Surrogate-model predictions

compound	case	theory	complex binding energy (positive if bound) for (As(N)–Ca(Al))′ formed from As(N)× + Ca(Al)′ [eV]
wurtzite AlN	Ca(Al)-As(N) associate	surrogate HSE06	-0.27